Machine-learned estimates follow: all values approximate what the named method would give, and none is a calculation or measurement. Some random noise has been added.

For the segregation energy per dopant atom of the Nb_i defect at an interface site in the Pb/Si (111) stack (remark: an idealized interface), estimated r2SCAN meta-GGA yields -1.1 eV.
For a system consisting of the Pd (001)/BaO-terminated BaTiO₃ (001) boundary decorated with H at an areal density of 6.3 nm^-2 (remark: not checked against measurements), the estimated r2SCAN meta-GGA work of adhesion (energy per area to part the interface into relaxed surfaces, leaving the impurity where the energy is lower) is 0.7 J/m^2.
[estimated r2SCAN+rVV10] The work of adhesion (energy per area to part the interface into relaxed surfaces, leaving the impurity where the energy is lower) for an overlayer of Ti (0001) on ZnF₂ (100) with 6.8e14 atoms/cm² of Zr at the buried interface (remark: this method has passed no lab check, and failed one on pairs that react) is 2.6 J/m^2.
Within estimated r2SCAN+rVV10, the relaxed film-substrate work of separation for a film of W (110) on Y₂SiO₅ (-111) with B at 9.2 atoms per nm² at the interface (remark: this method failed a lab check: a work of adhesion's change between two substrates) comes to 2.1 J/m^2.
The estimated r2SCAN+rVV10 data give the work of separation (relaxed, with the impurity staying on whichever surface gives the lower energy) for the interface between Cr (110) and rock salt-type TaN (001) containing 3.5e14 atoms/cm² of C (remark: this method has passed no lab check, and failed one on pairs that react) as 3.17 J/m^2.
Question: For the Au-Te pair (Au_i–Te_O) in ceria (cerium dioxide), what is the pair binding energy for neutral defects (positive if bound) in estimated HSE06 hybrid DFT? Answer: 0.7 eV.
Estimated r2SCAN+rVV10 | Sn (100) on Mo₅Si₃ (101) with 1/4 ML of H trapped beneath the film (remark: this method has passed no lab check, and failed one on pairs that react) | work of adhesion (energy per area to part the interface into relaxed surfaces, leaving the impurity where the energy is lower) | 2.0 J/m^2
This section concerns an interface holding O impurities at 6.1e14 cm⁻² between Ni (111) and BaF₂ (111) (remark: not checked against measurements), whose work of adhesion (energy per area to part the interface into relaxed surfaces, leaving the impurity where the energy is lower) in estimated r2SCAN meta-GGA is about 0.49 J/m^2.
The value we adopt for the estimated HSE06 hybrid DFT E_b (> 0 is attractive) for neutral pair from neutral constituents of interstitial F next to interstitial Pt in zinc-blende SiGe (F-43m, an ordered alloy) is 1.6 eV.
Going by estimated r2SCAN meta-GGA, the segregation energy (negative when the best interface site is more stable than a site inside the semiconductor) for the Ta₅Si₃/Ge (001) interface with O at an interstitial site (remark: an idealized interface) should be -1.4 eV.
If estimated HSE06 hybrid DFT is used for the phosphorus-selenium pair (P_Ga–Se_O) in beta-Ga2O3 (C2/m, No. 12), the resulting binding energy (positive if they attract) (between neutral defects) is -0.8 eV.
Result for Bi on Si's site next to Ge on Si's site in diamond cubic Si (Fd-3m), estimated HSE06 hybrid DFT level, binding energy (positive if they attract) (between neutral defects): 0.3 eV.
Going by estimated r2SCAN meta-GGA, the work of separation (relaxed separated slabs minus the joined interface, per unit area, with the impurity on its preferred side) for Bi (0001)/GaN (10-10) with H at a dose of 9.9e14 cm^-2 between film and substrate (remark: not checked against measurements) should be about 0.2 J/m^2.
Estimated r2SCAN+rVV10 puts the relaxed separation work for the Li (110)/Mo₂C (111) stack with 6.1e14 atoms/cm² of H between the layers (remark: this method has passed no lab check, and failed one on pairs that react) at 2.8 J/m^2.
We consider a complex of selenium-site oxygen and an interstitial chromium atom in zinc selenide, for which the estimated HSE06 hybrid DFT binding energy Eb (isolated defects minus complex) for neutral pair from neutral constituents is 1.2 eV.
Estimated r2SCAN meta-GGA puts the work of separation (relaxed, with the impurity staying on whichever surface gives the lower energy) for the Mg (0001)-on-ZrC (001) interface carrying 7.4e14 Mn atoms per square centimetre (remark: not checked against measurements) at about 1.96 J/m^2.
The interfacial segregation energy obtained with estimated r2SCAN meta-GGA for Cu at an interstitial site at the plane of contact between LaGe (relaxed from COD 7222537) and SiGe (001) (remark: an idealized interface) is -1.7 eV.
